orthorhombic Cr2Ge4Ni9Ru3 in Immm, orthorhombic; ML-r²SCAN; imaginary part of the interband dielectric function at 1.5 eV 38
monoclinic AsBi3Ir4 in Pm, monoclinic; ML-r²SCAN; imaginary part of the interband dielectric function at 1.5 eV 27
rhombohedral ScSe8Zr4 in R-3m, rhombohedral; ML-r²SCAN; imaginary part of the interband dielectric function at 1.5 eV 2.5
rhombohedral CF2Zn2 in R-3m, rhombohedral; ML-r2SCAN+rVV10; imaginary part of the interband dielectric function at 1.5 eV 0.8
orthorhombic AsCoTa in Pnma, orthorhombic; ML-r²SCAN; imaginary part of the interband dielectric function at 1.5 eV 25
tetragonal Al2AuTa in P4/mmm, tetragonal; ML-r²SCAN; imaginary part of the interband dielectric function at 1.5 eV 17
GdCu3O4 in Pm-3n; ML-r2SCAN+U; imaginary part of the interband dielectric function at 1.5 eV 0.8
monoclinic Cu5PPt6 in C2/m, monoclinic; ML-r²SCAN; imaginary part of the interband dielectric function at 1.5 eV 25
monoclinic SiZr5 in Cm, monoclinic; ML-r²SCAN; imaginary part of the interband dielectric function at 1.5 eV 33
orthorhombic B4Rh8Y3Zn2 in Cmmm, orthorhombic; ML-r²SCAN; imaginary part of the interband dielectric function at 1.5 eV 25
orthorhombic Cu2Ga3La3 in Cmcm, orthorhombic; ML-r²SCAN; imaginary part of the interband dielectric function at 1.5 eV 23
tetragonal HfPdTi in P4/nmm, tetragonal; ML-r²SCAN; imaginary part of the interband dielectric function at 1.5 eV 33
tetragonal Al3MgZn in I4mm, tetragonal; ML-r²SCAN; imaginary part of the interband dielectric function at 1.5 eV 42
ZrTi9Co8Au2 in Cmme; ML-r²SCAN; imaginary part of the interband dielectric function at 1.5 eV 22
orthorhombic Al3NiOV2Zr2 in Amm2, orthorhombic; ML-r²SCAN; imaginary part of the interband dielectric function at 1.5 eV 29
cubic SnW in P213, cubic; ML-r²SCAN; imaginary part of the interband dielectric function at 1.5 eV 19
trigonal AgAuBa15Mg4 in P-31m, trigonal; ML-r²SCAN; imaginary part of the interband dielectric function at 1.5 eV 14
Zr5Ag2Sn in I4/mcm; ML-r²SCAN; imaginary part of the interband dielectric function at 1.5 eV 22
BiMn2PtS8 in Cmmm; ML-r2SCAN+U; imaginary part of the interband dielectric function at 1.5 eV 9
Y2Al3ZnSiGe3 in P-4m2; ML-r²SCAN; imaginary part of the interband dielectric function at 1.5 eV 30
hexagonal Mg9SnTi8Y in P63/mmc, hexagonal; ML-r²SCAN; imaginary part of the interband dielectric function at 1.5 eV 29
tetragonal Al15Au8Cu8Ru4 in I4/m, tetragonal; ML-r²SCAN; imaginary part of the interband dielectric function at 1.5 eV 25
cubic Nb2TaTi in Fm-3m, cubic; ML-r²SCAN; imaginary part of the interband dielectric function at 1.5 eV 13
RbBa2Ge17 in Fd-3m; ML-r²SCAN; imaginary part of the interband dielectric function at 1.5 eV 5.3